Estimates for ideal, clean interfaces

At the estimated r2SCAN+rVV10 level, the TaN(110) (rock salt structure)/Al(001) interface (remark: this method has passed no lab check, and failed one on pairs that react) shows an ideal work of separation of 3.2 J m-2.
According to estimated r2SCAN+rVV10, R-3m PtCoO2(0001) on P-3m1 HfTe2(0001) has an ideal work of separation of 2.4 J m-2.
According to estimated r2SCAN+rVV10, Fm-3m Co2MnGa(100) on I4/mcm Pt3Ge(101) has an ideal work of separation of 4.2 J m-2.
At the estimated r2SCAN+rVV10 level, F-43m InAs(110) on P2/c ScNbO4(110) shows an ideal work of separation of 0.5 J m-2.